Surrogate-model predictions

Task: estimate the surrogate r2SCAN+rVV10 result for Po(100) deposited on W₅Si₃(100).
Answer: work of interfacial separation 1.4 J/m^2

Task: estimate the surrogate r2SCAN+rVV10 result for a NiAl(110)/HfC(110) stack (remark: this method has passed no lab check, and failed one on pairs that react).
Answer: work of separation (WoS) 3.7 J/m^2